Machine-learning estimates, not calculations

| Compound | Functional | Remark | Work of separation [J/m²] |
|---|---|---|---|
| tetragonal La2BiO2(101) grown on cubic ruthenium aluminide (111) | ML-estimated r²SCAN+rVV10 | - | 2.67 |
| Fm-3m NdS(100) on Pm-3m SrTiO3(110) | ML-estimated r²SCAN+rVV10 | this method failed a lab check: work of separation | 1.27 |
| I41/amd Sn(110) on R-3m NaInSe2(10-14) | ML-estimated r²SCAN+rVV10 | this method failed a lab check: work of separation | 0.44 |
| cubic TiTc(110) grown on monoclinic Nb2Se3(10-1) | ML-estimated r²SCAN+rVV10 | - | 2.18 |
| cubic barium zirconate (110) grown on cubic potassium telluride (110) | ML-estimated r²SCAN+rVV10 | - | 0.74 |
| hexagonal Ti2AlC(0001) grown on orthorhombic silver metagermanate (010) | ML-estimated r²SCAN+rVV10 | this method failed a lab check: work of separation | 5.24 |
| orthorhombic molybdenum diphosphide (111) grown on cubic calcium(110) | ML-estimated r²SCAN+rVV10 | - | 2.08 |
| orthorhombic vanadium monoboride (010) grown on cubic lead selenide (110) | ML-estimated r²SCAN+rVV10 | this method failed a lab check: work of separation | 2.09 |